Estimates for ideal, clean interfaces

{"compound": "MnAs(10-10)/Cs2HgO2(001)", "method": "estimated r2SCAN+rVV10", "remark": "this method failed a lab check: work of separation", "work of interfacial separation [J/m2]": 0.29}
{"compound": "Pt2Si3(10-10)/BaWO4(001)", "method": "estimated r2SCAN+rVV10", "remark": "this method failed a lab check: work of separation", "work of interfacial separation [J/m2]": 0.65}
{"compound": "PtSe2(0001)/ScPd3(111)", "method": "estimated r2SCAN+rVV10", "work of interfacial separation [J/m2]": 1.62}
{"compound": "Ti8C5(0001)/Nb(111)", "method": "estimated r2SCAN+rVV10", "work of interfacial separation [J/m2]": 4.35}
{"compound": "Ni3S2(21-31)/WC(11-20)", "method": "estimated r2SCAN+rVV10", "work of interfacial separation [J/m2]": 2.51}
{"compound": "Tm(10-10)/CaTiO3(010)", "method": "estimated r2SCAN+rVV10", "remark": "this method failed a lab check: work of separation", "work of interfacial separation [J/m2]": 3.09}
{"compound": "LiTl(111)/CsF(110)", "method": "estimated r2SCAN+rVV10", "remark": "this method failed a lab check: work of separation", "work of interfacial separation [J/m2]": 0.85}
{"compound": "Ca(111) on CaSnO3(001)", "method": "estimated r2SCAN+rVV10", "remark": "this method failed a lab check: a work of adhesion's change between two substrates", "work of separation (WoS) [J/m2]": 3.23}
{"compound": "tetragonal YSi2(001)/MoB2(10-14)", "method": "estimated r2SCAN+rVV10", "work of interfacial separation [J/m2]": 2.46}
{"compound": "CeO2(111)/Al4C3(0001)", "method": "estimated r2SCAN+rVV10", "work of interfacial separation [J/m2]": 1.07}
{"compound": "I41md TaP(101) on I4/mmm ZrH2(101)", "method": "estimated r2SCAN+rVV10", "work of interfacial separation [J/m2]": 2.68}
{"compound": "HoTe(100)/CaO(100)", "method": "estimated r2SCAN+rVV10", "remark": "this method failed a lab check: work of separation", "work of interfacial separation [J/m2]": 0.48}
{"compound": "CsICl2(11-20)/Ge2As2Te5(0001)", "method": "estimated r2SCAN+rVV10", "work of interfacial separation [J/m2]": 0.23}
{"compound": "NiSb(10-11)/Bi2O2Se(101)", "method": "estimated r2SCAN+rVV10", "remark": "this method failed a lab check: work of separation", "work of interfacial separation [J/m2]": 1.2}
{"compound": "Imma BaAg2(112) on R32 Ni3S2(10-11)", "method": "estimated r2SCAN+rVV10", "work of interfacial separation [J/m2]": 1.47}
{"compound": "GaSb(110)/Cu2CdSnTe4(001)", "method": "estimated r2SCAN+rVV10", "work of interfacial separation [J/m2]": 0.36}
{"compound": "Pm-3m TbMg(100) on P63/mmc MnAs(10-10)", "method": "estimated r2SCAN+rVV10", "work of interfacial separation [J/m2]": 2.62}
{"compound": "Mo3B2(100)/LaRh(010)", "method": "estimated r2SCAN+rVV10", "work of interfacial separation [J/m2]": 2.74}
{"compound": "NbPd3(112)/TiO2(101) (I41/amd)", "method": "estimated r2SCAN+rVV10", "remark": "this method failed a lab check: work of separation", "work of interfacial separation [J/m2]": 1.38}
{"compound": "Ru(10-10)/TmOI(001)", "method": "estimated r2SCAN+rVV10", "remark": "this method failed a lab check: work of separation", "work of interfacial separation [J/m2]": 0.81}
{"compound": "ZnSiAs2(100)/Si(100)", "method": "estimated r2SCAN+rVV10", "work of interfacial separation [J/m2]": 1.61}
{"compound": "Pnma TiB(001) on Fm-3m Au(100)", "method": "estimated r2SCAN+rVV10", "work of interfacial separation [J/m2]": 3.5}
{"compound": "Hf2Ge(112)/LaGaO3(110)", "method": "estimated r2SCAN+rVV10", "remark": "this method failed a lab check: work of separation", "work of interfacial separation [J/m2]": 2.59}
{"compound": "BAs(110)/P2O5(100)", "method": "estimated r2SCAN+rVV10", "work of interfacial separation [J/m2]": 0.5}
{"compound": "LiGa(111)/Na3OCl(100)", "method": "estimated r2SCAN+rVV10", "remark": "this method failed a lab check: work of separation", "work of interfacial separation [J/m2]": 1.03}
{"compound": "CdO(100)/MgF2(101)", "method": "estimated r2SCAN+rVV10", "work of interfacial separation [J/m2]": 0.48}
{"compound": "TiRe(111)/NbAs(103)", "method": "estimated r2SCAN+rVV10", "work of interfacial separation [J/m2]": 3.6}
{"compound": "Cu3Al(001)/Cu3Ge(001)", "method": "estimated r2SCAN+rVV10", "work of interfacial separation [J/m2]": 3.05}
{"compound": "TaS3(10-1)/CoAl(110)", "method": "estimated r2SCAN+rVV10", "work of interfacial separation [J/m2]": 1.17}
{"compound": "NaRhO2(0001)/CrBr3(0001)", "method": "estimated r2SCAN+rVV10", "work of interfacial separation [J/m2]": 0.56}
{"compound": "ZrRu(110)/Mo2N(001)", "method": "estimated r2SCAN+rVV10", "work of interfacial separation [J/m2]": 3.79}
{"compound": "P-3m1 TiTe2(0001) on Pnnm Zr2Se(110)", "method": "estimated r2SCAN+rVV10", "work of interfacial separation [J/m2]": 1.85}